Ag2Sc2Se3Te [C2], neutral Te-site vacancy (V_Te), at the Te-rich extreme / ML-HSE06+D3 / defect formation energy: 2.50 eV
KLaGeSe4 [P21], neutral Se-site vacancy (V_Se), at the Se-rich extreme / ML-r2SCAN+rVV10 / defect formation energy: 1.59 eV
Zr8P3Te4 [C2/m], neutral Te vacancy, Te-rich / ML-r2SCAN meta-GGA / defect formation energy: 3.24 eV
HfAgGe [C2/m], neutral Hf vacancy, Hf-rich / ML-r2SCAN meta-GGA / defect formation energy: 2.15 eV
calcium magnesium vanadium oxide (CaMg3VO5) [R3m], neutral O-site vacancy (v_O), at the O-rich extreme / ML-r2SCAN+U / defect formation energy: 6.75 eV
Sr12Na4BiAs3Te10 [R-3m], neutral Te-site vacancy (V_Te), at the Te-rich extreme / ML-r2SCAN+rVV10 / defect formation energy: 4.42 eV
TaZr4N3 [P63/mmc], neutral Ta vacancy, Ta-rich / ML-r2SCAN meta-GGA / defect formation energy: 2.14 eV
TaAsO4 [Cmcm], neutral Ta vacancy, Ta-rich / ML-r2SCAN+U / defect formation energy: 13.97 eV
OsIrO4 [Cmmm], neutral O vacancy, O-rich / ML-r2SCAN meta-GGA / defect formation energy: 4.07 eV
bismuth gallium sulfide (BiGa2S4) [P4/nnc], neutral S-site vacancy (V_S), at the S-rich extreme / ML-r2SCAN meta-GGA / defect formation energy: 2.87 eV
Ge2HgZnSe4 [I-42m], neutral Se vacancy, Se-rich / ML-HSE06 hybrid DFT / defect formation energy: 1.72 eV
manganese aluminum carbide (Mn2Al4C5) [R-3m], neutral C-site vacancy (V_C), at the C-rich extreme / ML-r2SCAN meta-GGA / defect formation energy: -0.30 eV
C4H4Br2O4 [P21/c], neutral Br-site vacancy (V_Br), at the Br-rich extreme / ML-r2SCAN meta-GGA / defect formation energy: 1.92 eV
lithium barium magnesium telluride (Li2BaMgTe3) [C2/m], neutral Mg-site vacancy (V_Mg), at the Mg-rich extreme / ML-r2SCAN+rVV10 / defect formation energy: 3.76 eV
rubidium telluride (Rb2Te2) [P-62m], neutral Te-site vacancy (V_Te), at the Te-rich extreme / ML-r2SCAN+rVV10 / defect formation energy: 0.79 eV
calcium indium nitride (CaInN) [P4/nmm], neutral N-site vacancy (V_N), at the N-rich extreme / ML-r2SCAN meta-GGA / defect formation energy: 0.58 eV